At the ML-r2SCAN meta-GGA level, Mg14HgGe7Mo14Au3 (P-3) shows a volume-specific absorption cross-section σ_abs/V of a small sphere in H₂O (400–700 nm) of 10.9 μm²/μm³. According to ML-r2SCAN meta-GGA, InMgY2 (Pmm2) has a volume-specific absorption cross-section σ_abs/V of a small sphere in H₂O (400–700 nm) of 18.3 μm²/μm³. According to ML-r2SCAN meta-GGA, Y2TaC3 (Pnma) has a volume-specific absorption cross-section σ_abs/V of a small sphere in H₂O (400–700 nm) of 16.8 μm²/μm³. According to ML-r2SCAN meta-GGA, Ni2Rh4GaCa (P4/mmm) has a volume-specific absorption cross-section σ_abs/V of a small sphere in H₂O (400–700 nm) of 14.4 μm²/μm³. At the ML-r2SCAN meta-GGA level, Ir5Ni2Pd (I4/mcm) shows a volume-specific absorption cross-section σ_abs/V of a small sphere in H₂O (400–700 nm) of 7.84 μm²/μm³. At the ML-r2SCAN+rVV10 level, Ba2IrS (I-42d) shows a volume-specific absorption cross-section σ_abs/V of a small sphere in H₂O (400–700 nm) of 12.7 μm²/μm³. At the ML-r2SCAN meta-GGA level, Ba2Al8VZn6Si (Pmmm) shows a volume-specific absorption cross-section σ_abs/V of a small sphere in H₂O (400–700 nm) of 10.4 μm²/μm³. According to ML-r2SCAN meta-GGA, CaIrGa2Si2 (Pmma) has a volume-specific absorption cross-section σ_abs/V of a small sphere in H₂O (400–700 nm) of 9.4 μm²/μm³. According to ML-r2SCAN meta-GGA, Sr2Mo2O5 (C2/m) has a volume-specific absorption cross-section σ_abs/V of a small sphere in H₂O (400–700 nm) of 15.3 μm²/μm³. According to ML-r2SCAN meta-GGA, Ca2GaAl (P4/mmm) has a volume-specific absorption cross-section σ_abs/V of a small sphere in H₂O (400–700 nm) of 23.0 μm²/μm³. According to ML-r2SCAN meta-GGA, LiY4Ni3Sn (Pmm2) has a volume-specific absorption cross-section σ_abs/V of a small sphere in H₂O (400–700 nm) of 19.8 μm²/μm³. According to ML-r2SCAN meta-GGA, ZrSi8B7 (R-3m) has a volume-specific absorption cross-section σ_abs/V of a small sphere in H₂O (400–700 nm) of 9.3 μm²/μm³. According to ML-r2SCAN meta-GGA, Sr21La3Al2Ga14Si16 (C2/m) has a volume-specific absorption cross-section σ_abs/V of a small sphere in H₂O (400–700 nm) of 14.1 μm²/μm³. According to ML-r2SCAN meta-GGA, Nb4InMo3 (P4/mmm) has a volume-specific absorption cross-section σ_abs/V of a small sphere in H₂O (400–700 nm) of 9.8 μm²/μm³. At the ML-r2SCAN meta-GGA level, CaY2Sc2Cu3As6Pd (P2/m) shows a volume-specific absorption cross-section σ_abs/V of a small sphere in H₂O (400–700 nm) of 12.4 μm²/μm³. At the ML-r2SCAN meta-GGA level, Ba3Pd7Ag2 (R-3m) shows a volume-specific absorption cross-section σ_abs/V of a small sphere in H₂O (400–700 nm) of 15.8 μm²/μm³. According to ML-r2SCAN meta-GGA, Y3Au3Ga8 (P-3m1) has a volume-specific absorption cross-section σ_abs/V of a small sphere in H₂O (400–700 nm) of 11.6 μm²/μm³. At the ML-r2SCAN meta-GGA level, La2Mg3Bi2Ga (Cm) shows a volume-specific absorption cross-section σ_abs/V of a small sphere in H₂O (400–700 nm) of 13.3 μm²/μm³. According to ML-r2SCAN meta-GGA, La4V2NiPd8Pt (P4/mmm) has a volume-specific absorption cross-section σ_abs/V of a small sphere in H₂O (400–700 nm) of 14.7 μm²/μm³. At the ML-r2SCAN meta-GGA level, Ti2IrZn5 (Pbam) shows a volume-specific absorption cross-section σ_abs/V of a small sphere in H₂O (400–700 nm) of 16.1 μm²/μm³. According to ML-r2SCAN meta-GGA, Y3Ag4Ge2Si2 (Immm) has a volume-specific absorption cross-section σ_abs/V of a small sphere in H₂O (400–700 nm) of 11.5 μm²/μm³. At the ML-r2SCAN meta-GGA level, YNi6Pd6 (Immm) shows a volume-specific absorption cross-section σ_abs/V of a small sphere in H₂O (400–700 nm) of 16.0 μm²/μm³. At the ML-r2SCAN meta-GGA level, Ba2Ga3SnPd5Pt5 (R-3m) shows a volume-specific absorption cross-section σ_abs/V of a small sphere in H₂O (400–700 nm) of 19.5 μm²/μm³. According to ML-r2SCAN meta-GGA, Ir3Ga2Tc (P4/mmm) has a volume-specific absorption cross-section σ_abs/V of a small sphere in H₂O (400–700 nm) of 11.9 μm²/μm³. At the ML-r2SCAN meta-GGA level, CrAsFe2 (Immm) shows a volume-specific absorption cross-section σ_abs/V of a small sphere in H₂O (400–700 nm) of 13.0 μm²/μm³. According to ML-r2SCAN meta-GGA, CoNi2Ga7 (I4/mmm) has a volume-specific absorption cross-section σ_abs/V of a small sphere in H₂O (400–700 nm) of 13.5 μm²/μm³. At the ML-r2SCAN meta-GGA level, Sr3Mn2Co2Ni6As7 (P2) shows a volume-specific absorption cross-section σ_abs/V of a small sphere in H₂O (400–700 nm) of 20.4 μm²/μm³. At the ML-r2SCAN meta-GGA level, NbRu (Pmma) shows a volume-specific absorption cross-section σ_abs/V of a small sphere in H₂O (400–700 nm) of 7.58 μm²/μm³. At the ML-r2SCAN meta-GGA level, Li4ScNb3Al4Rh2 (P2/m) shows a volume-specific absorption cross-section σ_abs/V of a small sphere in H₂O (400–700 nm) of 13.8 μm²/μm³. At the ML-r2SCAN meta-GGA level, ScInBi (Cmcm) shows a volume-specific absorption cross-section σ_abs/V of a small sphere in H₂O (400–700 nm) of 13.4 μm²/μm³. At the ML-r2SCAN meta-GGA level, Nb2Co12P7 (Pm) shows a volume-specific absorption cross-section σ_abs/V of a small sphere in H₂O (400–700 nm) of 12.4 μm²/μm³. At the ML-r2SCAN meta-GGA level, ZnIn6N4 (Cmcm) shows a volume-specific absorption cross-section σ_abs/V of a small sphere in H₂O (400–700 nm) of 12.6 μm²/μm³.